Predictions of a model fitted to DFT for known or invented materials:

According to ML-r²SCAN, ordered Hf1.5Ti0.5Nb2TePt in C2/m, #12 has a bulk modulus of 134 GPa.

At the ML-r2SCAN with HSE06 band edges level, the interface between Ru2B3 and β-Ga2O3(001) (remark: this method failed a lab check) shows an electron barrier of 0.42 eV.